Within ML-r²SCAN + SOC, Ba7NbSi2N9 [P21/m] is found to have a spin splitting Δ_CB of 0.0 meV. Within ML-r²SCAN + SOC, Li2CeF6 [P-31c] is found to have a spin splitting Δ_CB of 0.0 meV. ordered Rb1.5Li0.5ZnPb [Pm] was studied in ML-r²SCAN + SOC, where its spin splitting Δ_CB equals 40.1 meV. Within ML-r²SCAN + SOC, K14Zn7Ge8Se3O28 [I-42m] is found to have a spin splitting Δ_CB of 0.0 meV.